Estimated by a model fitted to DFT

Compound & System & Functional & Fixed-charge binding energy (q = +1) [eV] \\
\hline
4H-SiC & Ge on the Si sublattice with the Se_Si substitutional defect as its nearest neighbour & estimated HSE06 & -0.01 \\